## tetragonal CsCa$_{2}$LaMg$_{8}$Al$_{8}$P$_{16}$ [I4/m]
ML-r2SCAN meta-GGA results
shear modulus: 34.3 GPa